Formula	Space group	Functional	Remark	Result
KCs2SbS4	P2/m	ML-r2SCAN+rVV10	-	mh* 2.1 mₑ
cubic TiW(111) [bcc (111)] on a monoclinic InGa₃N₄(010) [wurtzite (11-20)] substrate	-	ML-r2SCAN+rVV10 with HSE06 band edges	this method failed a lab check	n-type barrier height 0.2 eV
β-Al₁.₅In₀.₂₅Ga₀.₂₅O₃–β-Al₀.₂₅Y₁.₇₅O₃ heterointerface on β-Ga₂O₃(−201)	-	an ML model of a dielectric-dependent hybrid with spin–orbit coupling	this method failed a lab check	conduction band offset ΔEc (positive if lower in the first layer) 0.9 eV
amorphous Bi69Nb31 oxide	-	ML-r2SCAN+rVV10	a learned potential made the glass	energy of formation -1.9 eV/atom
4H-SiC(000-1)/ScCo interface	-	ML-r2SCAN with HSE06 band edges	this method failed a lab check	n-type barrier height 1.6 eV
Fm-3m BaS(100) on I41/a BaMoO4(112)	-	ML-r2SCAN+rVV10 with HSE06 band edges	-	valence band offset ΔEv (positive if lower in the substrate) 2.8 eV
a-Hf₀.₄₉Al₀.₂₃Zr₀.₂₁Sr₀.₀₇O₁.₈₁₅	-	ML-r2SCAN+rVV10	a learned potential made the glass	energy of formation -3.6 eV/atom
SnW electrode on a-ZrO₂	-	ML-DFT-r2SCAN	a learned potential made the glass; this method failed a lab check	gate electrode EWF 4.3 eV